Machine-learning estimates, not calculations

compound & method & remark & result \\
\hline
R-3m Bi3Se4(0001) on I4/mmm NbGa3(112) & ML-r2SCAN+rVV10 & - & work of separation per unit area 1.23 J/m2 \\
Pd2Si(0001) [P-62m]/WSe2(0001) [P63/mmc] & ML-r2SCAN+rVV10 & this method failed a lab check: work of separation & work of separation per unit area 0.91 J/m2 \\
Ce(111)/ZrSi2(001) interface & ML-r2SCAN+rVV10 & this method has passed no lab check, and failed one on pairs that react & interface separation energy 2.8 J/m2 \\
CuTe(001) [Pmmn]/ScPt(111) [Pm-3m] & ML-r2SCAN+rVV10 & - & work of separation per unit area 1.46 J/m2 \\